## C13H16O5 [C2], (10-1) surface
ML-r²SCAN results
energy of occupied surface states above the valence band maximum: 0.19 eV

## lithium oxybromide [Pm-3m], (100) face
ML-r²SCAN results
energy of occupied surface states above the valence band maximum: 0.29 eV

## LuGaO$_{3}$ [Pnma], (101) face
ML-r²SCAN results
energy of occupied surface states above the valence band maximum: 0.54 eV

## Mg$_{2}$NbO$_{4}$ [I4$_{1}$/amd], (110) face
ML-r²SCAN+U results
energy of occupied surface states above the valence band maximum: 0.13 eV

## Na4FeCl6F [F-43m], (100) surface
ML-r²SCAN+U results
energy of occupied surface states above the valence band maximum: 0.17 eV

## CaLuTaZnO$_{6}$ [P2$_{1}$/c], (10-1) face
ML-r²SCAN results
energy of occupied surface states above the valence band maximum: 0.33 eV

## SrNiGe2O6 [C2/c], (11-1) surface
ML-r²SCAN+U results
energy of occupied surface states above the valence band maximum: 0.27 eV

## Ba2NiTeO6 [Fm-3m], (110) surface
ML-r²SCAN+U results
energy of occupied surface states above the valence band maximum: 0.44 eV

## Mg$_{2}$TiNbO$_{5}$N [P1], (010) face
ML-r²SCAN results
energy of occupied surface states above the valence band maximum: 0.47 eV

## Ba$_{2}$CeO$_{4}$ [Pbam], (110) face
ML-r²SCAN results
energy of occupied surface states above the valence band maximum: 0.17 eV

## potassium hexafluorogallate [P2$_{1}$/c], (011) face
ML-r²SCAN results
energy of occupied surface states above the valence band maximum: 0.48 eV

## RbBiCu$_{2}$F$_{8}$ [I422], (001) face
ML-r²SCAN results
energy of occupied surface states above the valence band maximum: 0.18 eV

## Sr$_{9}$Zn$_{2}$Te$_{8}$W$_{2}$O$_{12}$ [C2/m], (201) face
ML-r²SCAN+U results
energy of occupied surface states above the valence band maximum: 0.32 eV

## ScHgCd2Se4 [Amm2], (001) surface
ML-r²SCAN+rVV10 results
energy of occupied surface states above the valence band maximum: 0.16 eV

## Ra$_{4}$PtHf$_{2}$O$_{10}$ [Cmce], (100) face
ML-r²SCAN results
energy of occupied surface states above the valence band maximum: 0.40 eV

## CsTb2Ag3Te5 [Cmcm], (011) surface
ML-r²SCAN+rVV10 results
energy of occupied surface states above the valence band maximum: 0.20 eV